Estimated by a model fitted to DFT

{"formula": "monoclinic HfO2", "sg": "P21/c", "case": "F on O's site next to Si on O's site", "xc": "surrogate HSE06 hybrid DFT", "pairing energy (F_O^+1 + Si_O^+6 → (F_O–Si_O)^+7, energy released on pairing) [eV]": -1.1}